Estimates for ideal, clean interfaces

the TiAl3-type NbGa<sub>3</sub>(001)/cubic Sr<sub>3</sub>SnO(100) interface was studied in ML-r²SCAN+rVV10, where its separation work equals 1.65 J/m^2.
P42/mnm MoO2(101) on Fd-3m MgCu2(111) was studied in ML-r²SCAN+rVV10, where its separation work equals 2.33 J/m^2.
Within ML-r²SCAN+rVV10, the Cu(111)/BiOCl(001) interface (remark: this method failed a lab check: a work of adhesion's change between two substrates) is found to have an ideal work of separation (W<sub>sep</sub>) of 0.44 J/m^2.
Within ML-r²SCAN+rVV10, the cubic TiN(100)/orthorhombic Ti<sub>9</sub>Se<sub>2</sub>(010) interface is found to have a separation work of 2.07 J/m^2.
the hexagonal Ru(10-10)/tetragonal HgCdTe<sub>2</sub>(100) [zincblende (110)] interface was studied in ML-r²SCAN+rVV10 (remark: this method failed a lab check: work of separation), where its separation work equals 2.19 J/m^2.
I4/mcm Zr2Si(101) on P6/mmm YB2(10-10) was studied in ML-r²SCAN+rVV10, where its separation work equals 4.4 J/m^2.
the α-Ta(110)/hexagonal Ho(0001) interface was studied in ML-r²SCAN+rVV10, where its separation work equals 3.41 J/m^2.
Within ML-r²SCAN+rVV10, CuAu(101) on Si-ended RuSi(111) (caesium chloride structure) (remark: this method has passed no lab check, and failed one on pairs that react) is found to have an ideal work of separation (W<sub>sep</sub>) of 2.74 J/m^2.
P42/mnm MoO2(101) on Pm-3m Ni3Ge(110) was studied in ML-r²SCAN+rVV10, where its separation work equals 2.61 J/m^2.
Within ML-r²SCAN+rVV10, the hexagonal WC(10-11)/tetragonal Sn(110) interface is found to have a separation work of 2.68 J/m^2.
Within ML-r²SCAN+rVV10, the zircon-type CaCrO<sub>4</sub>(100)/orthorhombic Ag<sub>2</sub>GeS<sub>3</sub>(100) interface is found to have a separation work of 0.29 J/m^2.
Within ML-r²SCAN+rVV10, Pb(111) on S-ended Ti2SC(0001) (211 MAX structure) (remark: this method has passed no lab check, and failed one on pairs that react) is found to have an ideal work of separation (W<sub>sep</sub>) of 0.93 J/m^2.
Within ML-r²SCAN+rVV10, the tetragonal Cu<sub>2</sub>S(101)/tetragonal Sr<sub>3</sub>Ti<sub>2</sub>O<sub>7</sub>(001) interface is found to have a separation work of 0.76 J/m^2.
the cubic GeTe(111)/zircon-type TbAsO<sub>4</sub>(100) interface was studied in ML-r²SCAN+rVV10, where its separation work equals 0.37 J/m^2.
Within ML-r²SCAN+rVV10, C2/m CuAl(001) on I4/mmm Ba2ZrO4(001) (remark: this method failed a lab check: work of separation) is found to have a separation work of 1.43 J/m^2.
Within ML-r²SCAN+rVV10, I-42d CuPN2(110) on P63mc MgTe(10-10) is found to have a separation work of 0.78 J/m^2.
Within ML-r²SCAN+rVV10, the L12 VRh<sub>3</sub>(100)/tetragonal CaMoO<sub>4</sub>(001) interface (remark: this method failed a lab check: work of separation) is found to have a separation work of 2.14 J/m^2.
Within ML-r²SCAN+rVV10, Fm-3m K2O(110) on P42/mnm SnO2(110) is found to have a separation work of 1.7 J/m^2.
Within ML-r²SCAN+rVV10, the hexagonal Ti<sub>2</sub>InN(0001)/orthorhombic ZnAs(001) interface (remark: this method failed a lab check: work of separation) is found to have a separation work of 3.03 J/m^2.
Within ML-r²SCAN+rVV10, the tetragonal TiAl<sub>3</sub>(112)/rhombohedral AgInO<sub>2</sub>(11-20) interface (remark: this method failed a lab check: work of separation) is found to have a separation work of 2.4 J/m^2.
Within ML-r²SCAN+rVV10, the bcc Cs(110)/tetragonal Ba<sub>2</sub>Nb<sub>5</sub>O<sub>9</sub>(001) interface is found to have a separation work of 0.78 J/m^2.
Within ML-r²SCAN+rVV10, the AlB2-type ThNi<sub>2</sub>(10-11)/cubic ScAl<sub>3</sub>(100) interface is found to have a separation work of 3.21 J/m^2.
Within ML-r²SCAN+rVV10, the TaN(10-10) [P-6m2]/cubic LiZn(100) interface is found to have a separation work of 1.56 J/m^2.
Within ML-r²SCAN+rVV10, the cubic TiC(100)/face-centered cubic Pb(111) interface is found to have a separation work of 1.28 J/m^2.